At the ML-r2SCAN level, Al12 Tc1 (Im-3) shows a predicted band gap of 0.00 eV.
According to ML-r2SCAN, ZrHfB3 (P4/mbm) has a resistivity at 300 K of 11.4 μΩ cm.
According to ML-r2SCAN+rVV10, glassy Zr0.27Te0.34Se0.39 (remark: a learned potential made the glass) has a density of 5.23 g/cm³.
At the ML-r2SCAN+rVV10 level, As1 Hg2 I1(100) (Pna21) shows an ionization potential of 5.56 eV.
At the ML-r2SCAN level, the amorphous SiO2/HfO2 interface modified by an oxide layer of 50 at.% In and 50 at.% Sm on a cation basis (remark: a learned potential made the glass; this method failed a lab check; the HfO2 is largely crystalline) shows a threshold shift of -0.321 V.
At the ML-r2SCAN with hybrid band edges level, the a-Be0.9La0.1O1.05–GaN interface (remark: a learned potential made the glass; this method failed a lab check) shows an electron barrier of 2.71 eV.
At the ML-r2SCAN level, Cu1 Fe1 In1(10-14) (P63/mmc) shows a surface energy of 1.13 J/m2.
According to ML-HSE06, magnesium at the copper position (Mg_Cu) in Ca1 Cu1 Se2 Te1 Y1 (Cmcm) (remark: further charges may be stable) has a transition level above valence band (+1/0) of 1.41 eV.
At the ML-r2SCAN+rVV10 level, bilayer Nb3WSe8 (remark: this method failed a lab check) shows a work of separation of 0.371 J/m².
According to ML-r2SCAN, an amorphous SiO2/HfO2 gate stack with TbO_x dipole layer (remark: a learned potential made the glass; this method failed a lab check; the HfO2 is largely crystalline) has a threshold shift of -0.410 V.
At the ML-r2SCAN level, Li2NpPuS4 (P2/m) (at 300 K) shows an isotopically pure lattice thermal conductivity of 2.65 W/(m K).
According to ML-r2SCAN, a neutral nitrogen monovacancy (V_N) in Hf3 N2 Ti1 (R-3m) (N-rich conditions) has a formation energy of 4.17 eV.